Estimates for ideal, clean interfaces

Pa-3 PdAs2(110) on Pm-3m BaSnO3(100) / ML-estimated r2SCAN+rVV10 (remark: this method failed a lab check: work of separation) / work of separation 0.98 J/m²
Pm-3m LuPd(110) on Cmcm LaRh(010) / ML-estimated r2SCAN+rVV10 / work of separation 1.82 J/m²
Sc(0001) on CoSi(110) / ML-estimated r2SCAN+rVV10 (remark: this method has passed no lab check, and failed one on pairs that react) / work of separation 3.63 J/m²
YB6(111) on PtSe2(0001) / ML-estimated r2SCAN+rVV10 / work of separation 0.67 J/m²